Surrogate-model predictions for possibly hypothetical materials (not simulated directly).

## La$_4$RuZn$_3$ (I4/mmm, #139)
ML-r²SCAN, quasi-harmonic to first order results
mean linear thermal expansion at 300 K by r2SCAN: 13.6 10⁻⁶/K

## LiV$_4$OF$_{11}$ (Ccce, #68)
ML-r²SCAN+U results
hole mass: 12.9 m_e

## Fr2LiCuF6 (I4/mmm)
ML-r²SCAN results
predicted band gap: 1.61 eV

## La$_2$NdRuO$_6$ (Pc, #7)
ML-r²SCAN+rVV10 results
formation energy: -3.06 eV per atom

## amorphous P35Te56Se9
ML-r²SCAN with HSE06's shift results
remark: a learned potential made the glass; this method failed a lab check
predicted Tauc gap: 0.65 eV

## Ni$_{0.86}$Cu$_{0.06}$B$_{0.08}$ metallic glass
ML-r²SCAN results
remark: a learned potential made the glass; the modulus is about 15% above a fully relaxed glass's
Young's modulus: 123 GPa

## O-terminated diamond(100) contacted by YC$_2$
ML-r²SCAN with HSE06 band edges results
remark: this method failed a lab check
electron barrier: 3.70 eV

## a-Si$_{0.05}$Sb$_{0.2}$Se$_{0.75}$
ML-r²SCAN+D3 results
remark: a learned potential made the glass
formation energy: -0.10 eV/atom

## FePN$_2$ (I$\bar{4}$2d, #122), phosphorus antisite on the nitrogen site
ML-DD-RSH-CAM results
remark: further charges may be stable
transition level above valence band (0/-1): 2.49 eV

## Ce5AmN6 (C2/m), N migration by the vacancy mechanism, path: the easiest
ML-r²SCAN on a learned potential's paths results
migration barrier: 1.75 eV

## Cs$_2$PtN$_2$ (P$\bar{3}$m1, #164), (10$\bar{1}$0)-oriented surface
ML-RPBE results
adsorption energy of HCOO by RPBE: -1.38 eV

## a-Zn$_{0.05}$Sb$_{0.38}$Te$_{0.39}$S$_{0.18}$
ML-r²SCAN results
remark: a learned potential made the glass
static dielectric constant: 38.3

## Ta2TiNi2PbO9 (P21212)
ML-HSE06 results
predicted band gap: 2.85 eV

## BaHfGeO$_5$ (C2/c, #15), (100)-oriented surface, from the bulk band edges
ML-r²SCAN results
ionization energy: 6.47 eV

## 1L-h-BN contacted by ZrSiTe
ML-r²SCAN+rVV10 with HSE06 band edges results
remark: this method failed a lab check
electron barrier: 3.74 eV

## SiGe(110) contacted by Pt$_2$Ge
ML-r²SCAN with HSE06 band edges results
remark: this method failed a lab check
electron barrier: 0.84 eV

## caesium heptafluoroxenate (P2$_1$3, #198)
ML-HSE06 results
electronic permittivity: 2.33

## titania (Imm2, #44), silver-on-titanium substitution
ML-HSE06 results
remark: further charges may be stable
transition level above valence band (0/-1): 1.47 eV

## a-Ge$_{0.03}$P$_{0.06}$Te$_{0.53}$S$_{0.38}$
ML-r²SCAN with HSE06's shift results
remark: a learned potential made the glass; this method failed a lab check
predicted Tauc gap: 0.73 eV

## La$_4$Y$_4$Al$_7$InO$_{24}$ (P$\bar{3}$1m, #162), temperature: 300 K
ML-r²SCAN results
isotopically pure lattice thermal conductivity: 3.5 W/(m K)

## film of Ag(001) on PbWO$_4$(001)
ML-r²SCAN+rVV10 with HSE06 band edges results
electron barrier: 1.09 eV

## Rb2PtS2 (Immm), (001) surface
ML-r²SCAN results
surface energy: 0.39 J/m²

## C21H19P (P4/n)
ML-HSE06 results
predicted band gap: 4.86 eV

## K$_8$F$_5$Cl$_3$ (R$\bar{3}$m, #166)
ML-r²SCAN+rVV10 results
electron effective mass: 0.53 electron masses

## amorphous Al66Sr22Sb12 oxide
ML-HSE06 results
remark: a learned potential made the glass
predicted gap with tail states: 4.68 eV

## Sr4SbPO (I4mm)
ML-r²SCAN+rVV10 results
remark: without LO-TO splitting
highest zone-center phonon: 352 cm⁻¹

## In0.125Ga0.875P/GaP on GaP(001)
ML-HSE06 + spin-orbit coupling results
remark: this method failed a lab check
hole barrier from the first layer into the second: 0.07 eV

## a-As$_{0.12}$Sb$_{0.61}$Te$_{0.23}$S$_{0.04}$
ML-r²SCAN+rVV10 results
remark: a learned potential made the glass
formation energy: 0.07 eV/atom

## TaV$_3$Ru$_6$ (P2$_1$/m, #11)
ML-r²SCAN results
plasma frequency: 2.59 eV

## InAs (P63mc), Mg on In's site
ML-r²SCAN+rVV10 with HSE06 band edges results
remark: further charges may be stable
transition level above valence band (0/-1): 0.03 eV

## NaTaN2 (I-42d), (110) surface, from the bulk band edges
ML-r²SCAN results
ionization energy: 4.77 eV

## Br$_3$O$_6$N (Cm, #8)
ML-HSE06 with spin-orbit coupling where it matters, over all directions results
electron effective mass: 1.66 electron masses